- Mg0.71Si0.29O1.29 glass: an ML model of a learned potential dens. 2.82 g/cm3
- Se0.46P0.35As0.19 glass: ML-r²SCAN+rVV10 (remark: a learned potential made the glass) modulus of elasticity 17.2 GPa
- TiN (100)–1L WSe2 interface: ML-r²SCAN+rVV10 work of separation without relaxation 0.64 J/m^2
- CH2O2·HF in Pnma: ML-r²SCAN+rVV10 electron effective mass 4.2 m₀
- C15H17FN2O2 in P-1: ML-hybrid DFT (HSE06) estimated bandgap 4.02 eV
- AgZn2Al4Sr3Ba2 in Cmmm: ML-DFT (r2SCAN) plasma energy 2.68 eV
- Sn0.36In0.35La0.29O1.68 glass: ML-r²SCAN+rVV10 (remark: a learned potential made the glass) dens. 6.54 g/cm3
- NGe2 in P6222, Ge vacancy migration, path: the easiest: ML-r²SCAN on a learned potential's paths migration energy 0.57 eV
- Ga0.8Ba0.2O1.4–1L WSe2 interface: ML-r²SCAN with hybrid band edges (remark: a learned potential made the glass; this method failed a lab check) conduction band offset (CBO, Ga0.8Ba0.2O1.4 relative to WSe2) 0.58 eV
- HfGa2MgN4 in P1: ML-DFT (r2SCAN) electron effective mass 0.31 m₀
- cryolite-type ErK3F6 in P21/c, (010) facet, from the bulk band edges: ML-DFT (r2SCAN) (remark: 4f levels left out) IP 8.23 eV
- C4H5ErN2O7S in P21/c: ML-hybrid DFT (HSE06) (remark: 4f levels left out) estimated bandgap 4.80 eV
- amorphous Hf38Al32La23Ti7 oxide: ML-r²SCAN+rVV10 (remark: a learned potential made the glass) dens. 6.58 g/cm3
- ordered Rb0.5K0.5CaAs in C2/c: ML-r²SCAN+rVV10 ΔEf -1.00 eV per atom
- Al2YErO6 in Pmc21: ML-DFT (r2SCAN) hole effective mass 3.16 m₀
- BeLa2SrO5 in P21/c: ML-hybrid DFT (HSE06) estimated bandgap 5.33 eV